Estimates, from a fitted model

ML-estimated bandgap [eV]
NaGa3Te2S3 | 2.44
Nd₁₀Te₁.₄Se₁₂.₆O | 1.89
K3CeAs2S8 | 2.14
K₀.₂Li₀.₈F | 11.94
CaMnH₉ [P6₃/mmc] | 2.84
Rb₀.₉₂K₀.₀₈GeB₃O₇ | 5.58
CaHfGe₃S₉ | 2.60
Ba₀.₀₈ZrP₁.₉₂Se₆ | 1.66
NdH₅CS₂ClO₈ | 6.22
NiCo5S7.6Se0.4 | 0.11
ScBr₃ | 3.95
Sm1.98Pr0.02O3 | 4.91
As₀.₄Fe₀.₆PS | 0.54
KOs₃O₈ | 0.30
Ta₃CuO₈ | 2.22
K₄WPdO₆ | 2.06
C₀.₉B₀.₁ | 3.69
Ca₂ZnMoO₆ | 2.73
OsAsSe [P2₁/c] | 0.98
SbZn₂LaS₆ | 2.02
LaGd₃YRhO₉ | 2.41
Cs₂HgPdF₆ | 2.65
RbCa₂FeBr₂O₃ | 2.71
Cs₀.₉₈Rb₀.₀₂HgBr₃ | 2.86
CuSbCl₂S | 1.72
Ba₁.₇₂₄H₂.₄₄₇Br₀.₀₈Cl₀.₉₂ | 3.21
SrAg2Te4Ge [I-42m] | 0.81
ZnNi0.94Cu0.06GaO4 | 1.84
Cd₂As₃S₉ | 2.34
Ba₀.₆Sr₀.₄F₂ | 10.40
Pd₀.₃Pt₀.₇Se₂ | 0.76
K₀.₀₈Cs₀.₉₂F [Fm-3m] | 9.64